Q: What does ML-r²SCAN give for Zr3Fe2Ge4(100) [C2/m]?
A: The WF is 3.88 eV.

Q: What does ML-HSE give for Cs2TlInF6 [Pmm2]?
A: The estimated electronic band gap is 5.37 eV.

Q: What does ML-r²SCAN give for the Ni host with Cr solute at T = 400 K?
A: The Gibbs energy of GB segregation is -0.20 eV.

Q: What does ML-r2SCAN+rVV10 give for a Tl(0001)/TiC(110) (rock salt structure) stack (remark: this method failed a lab check)?
A: The work of separation (WoS) is 1.89 J m⁻².

Task: estimate the ML-r²SCAN result for the Mn3Be/a-HfO2 interface, with 2 O/nm² at the interface (remark: a learned potential made the glass; this method failed a lab check).
Answer: EWF 4.10 eV

Q: What does ML-r²SCAN give for VScSb(110) [P4/nmm]?
A: The WF is 3.70 eV.

Task: estimate the ML-r2SCAN with HSE06 band edges result for the LaRu2/AlN(000-1) interface (remark: this method failed a lab check).
Answer: n-type Schottky barrier 2.92 eV

Task: estimate the ML-r²SCAN result for ReRh3Zn16Sc4 [P-43m].
Answer: intrinsic resistivity at 300 K 61 micro-ohm cm